Estimated by a model fitted to DFT

- rutile SnO2 (space group P42/mnm), C on O's site next to Mn on Sn's site: ML-predicted hybrid DFT (HSE06) binding energy (positive if they attract) (between neutral defects) 2.27 eV
- hexagonal La2O3 (space group P-3m1), In on La's site next to interstitial Fe: ML-predicted hybrid DFT (HSE06) binding energy (positive if they attract) (In_La(0) + Fe_i(+1) → In_La–Fe_i(+1)) 0.46 eV
- wurtzite gallium(III) nitride (space group P63mc), Be_{i}–Nb_{Ga}: ML-predicted hybrid DFT (HSE06) binding energy (positive if they attract) (Fermi level at the valence band's top) -1.62 eV
- alpha-aluminum oxide (space group R-3c), Cl_{i}–Li_{Al}: estimated hybrid DFT (HSE06) (remark: shallow levels aren't counted) transition level above valence band (0/-1) 1.66 eV
- 2H-tungsten diselenide, Na_{i}–Nb_{W}: ML-predicted hybrid DFT (HSE06) binding energy (positive if they attract) (between neutral defects) 1.83 eV
- c-indium(III) oxide, Ni_{i}–Be_{In}: ML-estimated hybrid DFT (HSE06) binding energy (positive if they attract) (Fermi level at the host's own trapped hole's level) 0.3 eV
- 4H-silicon carbide, P_{Si}–In_{Si}: surrogate hybrid DFT (HSE06) binding energy (positive if they attract) (In_Si(0) + P_Si(+1) → In_Si–P_Si(+1)) 0.16 eV
- zircon-type ZrSiO4, Ti_{Zr}–Ta_{Si}: ML-estimated hybrid DFT (HSE06) binding energy (positive if they attract) (Fermi level at mid-gap) 0.3 eV
- cubic BAs (space group F-43m), Zn on B's site next to a vacancy of B: ML-estimated hybrid DFT (HSE06) (remark: shallow levels aren't counted) transition level above valence band (-1/-2) 1.07 eV
- monoclinic HZO (HfZrO4) (space group Pc), F_{i}–Se_{O}, chemically ordered alloy: surrogate hybrid DFT (HSE06) (remark: shallow levels aren't counted) transition level above valence band (+5/+3) 1.06 eV
- CuAu-type InGaAs2, H_{i}–Mg_{In}, chemically ordered alloy: ML-estimated hybrid DFT (HSE06) binding energy (positive if they attract) (Mg_In(-1) + H_i(+1) → Mg_In–H_i(0)) 0.54 eV
- diamond-cubic germanium (space group Fd-3m), Na_{Ge}–Ga_{Ge}: ML-predicted hybrid DFT (HSE06) binding energy (positive if they attract) (Fermi level at mid-gap) 0.26 eV